Machine-learning estimates.

film of LaSi on AlN(0001); ML-DFT-r2SCAN; areal energy density of the interface 1.67 J m-2
film of NiSi2 on ZnSe(001); ML-DFT-r2SCAN; areal energy density of the interface 0.97 J m-2